Estimates for ideal, clean interfaces

## R-3c InBO3(10-14) with a R-3m LaSb5O12(10-14) overlayer
ML-estimated r²SCAN+rVV10 results
work of separation W_sep: 0.52 J/m^2

## P-3m1 Ge2As2Te5(0001) with a Pnma IrGe(001) overlayer
ML-estimated r²SCAN+rVV10 results
remark: this method failed a lab check: work of separation
work of separation W_sep: 0.93 J/m^2

## I4/mmm Bi2O2Se(112) with a C2/m Sr2Ru3O10(100) overlayer
ML-estimated r²SCAN+rVV10 results
remark: this method failed a lab check: work of separation
work of separation W_sep: 1.16 J/m^2

## R-3m Sb(0001) with an I4/m Nb5Te4(100) overlayer
ML-estimated r²SCAN+rVV10 results
work of separation W_sep: 0.2 J/m^2